Machine-learning estimates, not calculations

| formula | space group | system | method | remark | result |
|---|---|---|---|---|---|
| monoclinic hafnia | - | copper-lithium pair (Cu_{i}–Li_{i}) | estimated HSE06 hybrid DFT | shallow levels aren't counted | (0/2-) transition level above the valence band 5.6 eV |
| diamond-cubic germanium | Fd-3m | silicon-manganese pair (Si_{Ge}–Mn_{i}) | ML-predicted HSE06 hybrid DFT | shallow levels aren't counted | (2+/1+) double donor level above the valence band 0.17 eV |